Estimated by a model fitted to DFT

Q: What does ML-DFT-HSE06 give for F on O's site next to La on Al's site in theta-Al2O3 (space group C2/m) (remark: shallow levels aren't counted)?
A: The double acceptor level (2-/-) above E_v is 6.56 eV.

Q: What does ML-estimated DFT-r2SCAN give for migration of the sulfur interstitial in monoclinic HfO2 (space group P21/c) (neutral charge state)?
A: The migration barrier is 1.78 eV.